The dilute limit of Mn doping in Pd was studied in ML-r2SCAN, where its heat of solution ΔH_sol from the pure element equals -1.6 eV. Within ML-r2SCAN, MgFe₂Co₂AsP₂ (space group I4̄m2, No. 119) is found to have a ΔHf of -0.3 eV per atom. Within ML-HSE06, the Ba₃AlRe₂H₂₃(110) surface (space group Pna2₁, No. 33) (from the bulk band edges) is found to have a VBM depth below vacuum of 6.8 eV. SrLa₂Te₃ (space group P3̄m1, No. 164) was studied in ML-r2SCAN+rVV10, where its predicted band gap equals 0.0 eV.